Surrogate-model predictions

{"compound": "wurtzite AlN", "space_group": "P63mc", "system": "P on Al's site next to Ti on Al's site", "method": "estimated hybrid DFT (HSE06)", "remark": "shallow levels aren't counted", "(-2/-1) CTL below the CBM [eV]": 0.67}
{"compound": "Sc2O3", "space_group": "Ia-3", "system": "Ge migration by the interstitial mechanism, bixbyite, charge 0", "method": "estimated DFT (r2SCAN)", "migration barrier [eV]": 1.05}